CoTi2O5 in No. 36, (010) surface by ML-r2SCAN+U → E_surf 0.95 J m⁻²
KGa2Ge2SbTe7 in No. 160, (01-18) surface by ML-r2SCAN+rVV10 → E_surf 0.33 J m⁻²
Sb3O4Br in P2/c, (010) surface by ML-r2SCAN → E_surf 0.18 J m⁻²
Gd2MoO6 in No. 142, (101) surface by ML-r2SCAN → E_surf 0.80 J m⁻²
Y4FeGa in No. 2, (010) surface by ML-r2SCAN → E_surf 1.04 J m⁻²
Cr14Ni3Al4B14 in Cmmm, (010) surface by ML-r2SCAN → E_surf 2.32 J m⁻²
Zn35NbO36 in No. 8, (310) surface by ML-r2SCAN → E_surf 1.06 J m⁻²
Ga3AsSe3 in R3m, (01-12) surface by ML-r2SCAN+rVV10 → E_surf 0.65 J m⁻²
Pd7Sn3 in P4/mmm, (103) surface by ML-LDA → E_surf 1.52 J m⁻²
MgAu2S4 in No. 14, (101) surface by ML-r2SCAN → E_surf 0.34 J m⁻²
MnTe2S5 in No. 60, (010) surface by ML-r2SCAN+U → E_surf 0.17 J m⁻²
Pt2NbIn in Fm-3m, (211) surface by ML-r2SCAN+rVV10 → E_surf 1.65 J m⁻²